Wherever a method is named below, the value is a machine-learned estimate of what it would give, not a calculation or measurement. Some random noise has been added.

Surrogate HSE06 E_bind for neutral defects (> 0 is attractive) for the (Te_O–F_O) defect complex in cuprite Cu2O: 0.9 eV.
For the complex formed by an interstitial Pd atom and a substitutional Y dopant (Pd_{i}–Y_{Ge}) in α-Ge, surrogate HSE06 gives the pair binding energy (> 0 is attractive) for neutral defects as 2.2 eV.
With exchange and correlation described by surrogate HSE06, the E_bind for neutral defects (energy cost of separating the pair) for Cl on S's site next to interstitial C in 2H-MoS2 (P63/mmc) is -0.5 eV.
We report the surrogate r²SCAN+rVV10 relaxed separation work for Cu(111) on rock salt-type LiF(110) with P at a dose of 9.9e14 cm^-2 where the two meet (remark: this method failed a lab check: a work of adhesion's change between two substrates) as 0.35 J/m2.
Question: For the (B(i)–P(Si)) defect complex in zinc blende Si0.5Ge0.5 (ordered mixed crystal), what is the binding energy (neutral defects, positive means attraction) in surrogate HSE06? Answer: 1.3 eV.
For a system consisting of Pd on Ge's site next to Pd on Ge's site in diamond-cubic Ge (Fd-3m), the surrogate HSE06 binding energy of the complex (neutral pair from neutral constituents, > 0 is attractive) is 0.5 eV.
Note on Ir(111) on Pt-ended delafossite-type PtCoO2(0001) with 1.3e15 atoms/cm² of O trapped beneath the film (remark: not checked against measurements): work of separation (relaxed, with the impurity staying on whichever surface gives the lower energy) with surrogate r2SCAN is 2.73 J/m2.
The work of separation (relaxed separated slabs minus the joined interface, per unit area, with the impurity on its preferred side) obtained with surrogate r²SCAN+rVV10 for the TiN(001)-on-Hf-ended orthorhombic perovskite-type SrHfO3(101) interface carrying 3.0 atoms/nm² of O (remark: this method failed a lab check: a work of adhesion's change between two substrates) is 1.1 J/m2.
For aluminium diboride-type MgB2(10-11) covered first with 5.9 atoms of N per square nanometre and then with Al(001) (remark: this method has passed no lab check, and failed one on pairs that react), we find the surrogate r²SCAN+rVV10 impurity-modified work of separation to be 2.3 J/m2.
Surrogate HSE06 puts the complex binding energy (isolated defects minus complex) for neutral defects for Br on O's site next to Ca on La's site in hexagonal La2O3 (P-3m1) at about 4.44 eV.
The binding energy of the complex for neutral pair from neutral constituents (> 0 is attractive) obtained with surrogate HSE06 for the Co_i–Sc_i complex in zinc-blende SiGe (chemically ordered alloy) is 1.34 eV.
The predicted energy of segregation (dopant at the optimal interface site minus dopant in the semiconductor) for the Co_i defect at an interface site in the Hf2Pd/Si(001) stack (remark: an idealized interface), using surrogate r2SCAN, is -1.7 eV.
With exchange and correlation described by surrogate HSE06, the E_bind for neutral pair from neutral constituents (isolated defects minus complex) for the Nb_Ge–Oᵢ pair in zinc-blende SiGe (F4̄3m, cubic, modeled as an ordered alloy) is 1.97 eV.
Surrogate HSE06 predicts the binding energy of the complex (isolated defects minus complex) for neutral pair from neutral constituents for C(Ge)-Cu(Ge) in α-germanium to be about 0.4 eV.
For the Ta_i–Ta_i complex in zinc telluride, we find the surrogate HSE06 binding energy Eb (positive if bound) for neutral defects to be 1.2 eV.
With surrogate HSE06, the binding energy (energy released when two neutral defects form a neutral pair) for Ge at a site normally held by W as a nearest neighbour of one Zn atom adsorbed on the sheet in ML WSe2 is 2.48 eV.
This section concerns an interface holding 2.9 atoms of O per square nanometre between NiAl(110) and anti-CdI2-type Ta2C(01-11) (remark: not checked against measurements), whose relaxed separation work in surrogate r2SCAN is about 1.44 J/m2.
